# Learned estimates of DFT results for materials that may not exist (not first-principles results)

cubic Ni<sub>2</sub>Nb (space group Fd-3m, #227), single Ni ↔ Nb site swap, charge: 0 by ML-r²SCAN => total energy change on exchanging the positions of two nearby atoms 1.16 eV
Ag5Au (space group Cmcm), Au and Ag on each other's sites, charge: 0 by ML-r²SCAN => total energy change on exchanging the positions of two nearby atoms 0.06 eV
monoclinic Ba<sub>8</sub>PoAs<sub>3</sub>O<sub>7</sub> (space group C2/c, #15), single Ba ↔ As site swap, charge: 0 by ML-r²SCAN => total energy change on exchanging the positions of two nearby atoms 4.02 eV
monoclinic NaSi<sub>5</sub>As<sub>2</sub> (space group C2/m, #12), single As ↔ Na site swap, charge: 0 by ML-r²SCAN => total energy change on exchanging the positions of two nearby atoms 2.34 eV